Estimates, from a fitted model

Columns: ML-estimated fundamental gap [eV]; ML-estimated volume per atom [Å^3]; ML-estimated modulus of compression [GPa]; ML-estimated heat conductivity [W/(m K)]; ML-estimated enthalpy of formation [eV atom⁻¹]
Er2O13Te2W2 is 3.65 13.55 78 1.5 -2.37
Ga3Se4 is 2.15 24.5 43.6 2.0 -0.86
KO4PrSi is 6.37 14.21 85 1.8 -3.30
P2_1/m Er3LaS6 is 2.35 23.3 76 1.5 -2.37
K0.9Cs0.1EuGeS4 is 1.72 25.8 27.5 1.3 -1.37
P2S6Zn is 2.68 23.3 16.9 2.9 -0.44
Os0.85Nb0.15O3 is 1.25 13.50 96 5.7 -1.23
Br2Cs2INa is 5.69 40.2 14.3 0.45 -1.90
LiSc(TeO3)2 is 4.20 14.34 47.0 1.6 -2.03
B5O9RbSr is 4.40 12.34 40.3 2.6 -2.77
Ca5P2.4Sb0.6O12.89H0.89F0.09Cl0.04 is 5.95 12.60 90 1.8 -3.01
Ca0.03Be0.97O is 9.21 7.71 187 36 -3.11
NdS4Ta is 1.42 21.7 77 1.3 -1.64
La2Cd0.76Zn0.24S4 is 2.62 23.9 67 1.3 -1.98
Cs3Bi1.1Sb0.9Br9 is 2.39 38.5 13.9 0.24 -1.32
Al3Pb10Cl3S13 is 1.99 25.5 31.6 0.62 -0.84